Within ML-r2SCAN+rVV10 with HSE06 band edges, rhombohedral CaPdF6 (11-20)/rhombohedral YOF (0001) is found to have a valence band offset of CaPdF6 with respect to YOF of -2.61 eV. Within ML-r2SCAN+rVV10 with HSE06 band edges, t-ZrO2 (001)/MgSiO3 (100) (C2/c) is found to have a valence band offset of ZrO2 with respect to MgSiO3 of -0.63 eV. P-3m1 CaI2(0001) on I-42m Rb2BaGeS4(110) was studied in ML-r2SCAN+rVV10 with HSE06 band edges, where its valence band offset of CaI2 with respect to Rb2BaGeS4 equals -2.13 eV. P63mc AlN(10-10) on P212121 As2O5(100) was studied in ML-r2SCAN+rVV10 with HSE06 band edges, where its valence band offset of AlN with respect to As2O5 equals 1.66 eV.